Values estimated by a neural network (not simulated directly).

ML-r2SCAN meta-GGA predicts that CsRuIrAs2 in I-4m2, #119 has a density ρ of 8.01 g/cm^3.

ML-r2SCAN meta-GGA gives Ti5Be5Ni6 in Amm2, #38 an imaginary part of the dielectric constant due to interband transitions at 1.5 eV of 30.9.

ML-r2SCAN meta-GGA predicts that BaAgC in P21/c, #14 has an imaginary part of the dielectric constant due to interband transitions at 3 eV of 4.88.

ML-r²SCAN+rVV10 predicts that ordered K0.75Li0.25YTe2 in P212121, #19 has an average acoustic velocity of 2.26 km/s.